Surrogate-model predictions

formula; system; functional; complex binding energy for neutral defects (positive = bound) [eV]
cubic GaAs; Sn on the Ga site paired with Hf on the Ga site; surrogate HSE06 hybrid DFT; -0.26